# Properties predicted by machine learning for possibly hypothetical materials

ML-r2SCAN+rVV10 with HSE06 band edges gives a film of NbBO₄(100) on WSe₂(0001) a conduction band step from the substrate to the film of -0.73 eV.
ML-r2SCAN+rVV10 with HSE06 band edges gives Fd-3m ZnAl2S4(111) on P63/mmc MoSe2(0001) a conduction band step from the substrate to the film of 1.98 eV.
ML-r2SCAN+rVV10 with HSE06 band edges predicts that a film of GeSe(100) on TbN(100) (remark: 4f levels left out) has a conduction band step from the substrate to the film of 0.83 eV.
ML-r2SCAN+rVV10 with HSE06 band edges gives a film of NaBr(110) on NaCl(110) a conduction band step from the substrate to the film of -0.43 eV.
ML-r2SCAN+rVV10 with HSE06 band edges predicts that P-3m1 SrMg2Sb2(0001) on Fd-3m Si(100), fit 2 has a conduction band step from the substrate to the film of 0.09 eV.
ML-r2SCAN+rVV10 with HSE06 band edges predicts that F-43m ZnSe(110) on P41212 TeO2(100) has a conduction band step from the substrate to the film of -0.59 eV.
ML-r2SCAN+rVV10 with HSE06 band edges gives a film of Bi₂In₄S₉(100) on ferroelectric orthorhombic HfO₂(110) a conduction band step from the substrate to the film of -2.46 eV.
ML-r2SCAN+rVV10 with HSE06 band edges gives a film of AlGaAs₂(100) [zincblende (110)] on Ca₄Bi₂O(001), coincidence cell 2 a conduction band step from the substrate to the film of -0.14 eV.
ML-r2SCAN+rVV10 with HSE06 band edges gives a film of BaSnO₃(110) on trigonal SiO₂(101̄0) a conduction band step from the substrate to the film of -3.99 eV.
ML-r2SCAN+rVV10 with HSE06 band edges predicts that a film of CaO(100) on Ge(110) has a conduction band step from the substrate to the film of 1.99 eV.
ML-r2SCAN+rVV10 with HSE06 band edges gives a film of LaAsTe(001) on hexagonal GaN(101̄0) a conduction band step from the substrate to the film of -0.74 eV.
ML-r2SCAN+rVV10 with HSE06 band edges gives a film of CuPN₂(100) on WSe₂(0001), coincidence cell 2 a conduction band step from the substrate to the film of 1.25 eV.
ML-r2SCAN+rVV10 with HSE06 band edges gives a film of Ho₂O₂Se(0001) on InP(110) (remark: 4f levels left out) a conduction band step from the substrate to the film of 1.49 eV.
ML-r2SCAN+rVV10 with HSE06 band edges gives a film of MgI₂(0001) on Ba₄Ta₂O₉(0001) a conduction band step from the substrate to the film of -3.75 eV.
ML-r2SCAN+rVV10 with HSE06 band edges gives a film of NaRhO₂(0001) on Si(100) a conduction band step from the substrate to the film of 1.34 eV.
ML-r2SCAN+rVV10 with HSE06 band edges predicts that a film of RbH(100) on YCrO₃(110) has a conduction band step from the substrate to the film of -0.50 eV.
ML-r2SCAN+rVV10 with HSE06 band edges predicts that Fm-3m CaS(100) on P42/mnm MgF2(110) has a conduction band step from the substrate to the film of -0.97 eV.
ML-r2SCAN+rVV10 with HSE06 band edges gives Fm-3m RbF(100) on I-42d CuGaSe2(110) a conduction band step from the substrate to the film of 3.32 eV.
ML-r2SCAN+rVV10 with HSE06 band edges gives a film of MgF₂(100) on Se(101̄0) a conduction band step from the substrate to the film of 2.34 eV.
ML-r2SCAN+rVV10 with HSE06 band edges predicts that a film of CoF₂(101) on SnO₂(101), coincidence cell 3 has a conduction band step from the substrate to the film of 2.92 eV.
ML-r2SCAN+rVV10 with HSE06 band edges predicts that a film of TlBr(100) on cubic C(100) has a conduction band step from the substrate to the film of -3.01 eV.
ML-r2SCAN+rVV10 with HSE06 band edges predicts that Fm-3m BaO(100) on P63/m Ba4Ta2O9(10-10) has a conduction band step from the substrate to the film of -1.39 eV.
ML-r2SCAN+rVV10 with HSE06 band edges gives a film of La₂Si₂O₇(001) on MgS(100), coincidence cell 2 a conduction band step from the substrate to the film of 1.00 eV.
ML-r2SCAN+rVV10 with HSE06 band edges predicts that a film of BAs(111)B on SnSe(010) [Cmcm] has a conduction band step from the substrate to the film of 1.44 eV.